Surrogate-model predictions

wurtzite GaN, Ti at a site normally held by Ga with substitutional Li on the Ga site as its nearest neighbour by ML-HSE06 (remark: shallow levels aren't counted) -> transition level above valence band (+1/0) 0.15 eV
SiC in F-43m, C-site Cu with an adjacent C vacancy with charge +1, 3C by ML-r2SCAN -> activation energy for migration 4.72 eV
ferroelectric orthorhombic HfO2, single O vacancy with the Te-on-O substitution as its nearest neighbour by surrogate HSE06 -> binding energy (positive if they attract) (between neutral defects) 0.91 eV
β-Ga2O3 in C2/m, interstitial Ga immediately neighbouring Sn at a site normally held by Ga by surrogate HSE06 -> charge-conserving binding energy for Sn_Ga(+1) + Ga_i(+1) → Sn_Ga–Ga_i(+2) -0.23 eV
α-Al2O3, B_Al-Co_i pair by estimated HSE06 (remark: shallow levels aren't counted) -> CBM-referenced depth of ε(-1/-2) 0.47 eV
α-quartz SiO2, Sn_Si substitutional defect with Sr occupying one Si site as its nearest neighbour by ML-HSE06 (remark: shallow levels aren't counted) -> distance of the -1/-2 level below the conduction band 4.3 eV
wurtzite AlN, Ti on Al's site next to interstitial Fe by ML-predicted HSE06 (remark: shallow levels aren't counted) -> +1/0 ionization level above the VBM 3.47 eV